Values estimated by a neural network for real and hypothetical materials:

[ML-r2SCAN] O3H3N3S3 (P-1): non-SOC r2SCAN band gap = 3.19 eV
[ML-r2SCAN] Cu2K3SbO6 (Pc): non-SOC r2SCAN band gap = 1.31 eV
[ML-r2SCAN] indium gallium aluminum antimonide In2GaAl9Sb12 (Pm): non-SOC r2SCAN band gap = 1.00 eV
[ML-r2SCAN] gold chromium oxide AuCrO2 (P63/mmc): non-SOC r2SCAN band gap = 1.31 eV
[ML-r2SCAN] OTe2P2 (R-3m): non-SOC r2SCAN band gap = 0.56 eV
[ML-r2SCAN] La2NIH2 (C2/m): non-SOC r2SCAN band gap = 2.24 eV
[ML-r2SCAN] strontium rhenium hydride SrReH9 (Pbcn): non-SOC r2SCAN band gap = 4.72 eV
[ML-r2SCAN] calcium gallium fluoride CaGa2F8 (C2/c): non-SOC r2SCAN band gap = 6.51 eV
[ML-r2SCAN] CaB2F8 (I41/acd): non-SOC r2SCAN band gap = 8.42 eV
[ML-r2SCAN] KZnBe2B2O6F (P-31c): non-SOC r2SCAN band gap = 5.39 eV
[ML-r2SCAN] Ba3Al3N5 (P-1): non-SOC r2SCAN band gap = 2.18 eV
[ML-r2SCAN] IrK2Si3O9 (Pbcn): non-SOC r2SCAN band gap = 0.76 eV
[ML-r2SCAN] ThTeSe (C2/m): non-SOC r2SCAN band gap = 1.01 eV
[ML-r2SCAN] Ba3BeON2 (P4/mmm): non-SOC r2SCAN band gap = 0.75 eV
[ML-r2SCAN] Mg2CdGeTe3S (Cm): non-SOC r2SCAN band gap = 1.16 eV
[ML-r2SCAN] CeAg2S3 (Cmmm): non-SOC r2SCAN band gap = 0.32 eV
[ML-r2SCAN] magnesium indium gallium selenide MgInGaSe4 (Imma): non-SOC r2SCAN band gap = 0.46 eV
[ML-r2SCAN] Sn2Tl3Sr4Cs3Br18 (C2/c): non-SOC r2SCAN band gap = 3.32 eV
[ML-r2SCAN] GaMgAt5 (C2/m): non-SOC r2SCAN band gap = 1.47 eV
[ML-r2SCAN] barium calcium titanium oxide Ba3Ca2Ti5O15 (R-3c): non-SOC r2SCAN band gap = 2.44 eV
[ML-r2SCAN] Ra2SrCaO4 (P2/m): non-SOC r2SCAN band gap = 2.51 eV
[ML-r2SCAN] K2BiWO8P (Ibca): non-SOC r2SCAN band gap = 4.50 eV
[ML-r2SCAN] Na2Pb3HfS6 (C2/m): non-SOC r2SCAN band gap = 1.66 eV
[ML-r2SCAN] thallium potassium actinium chloride Tl2KAcCl6 (C2/m): non-SOC r2SCAN band gap = 4.60 eV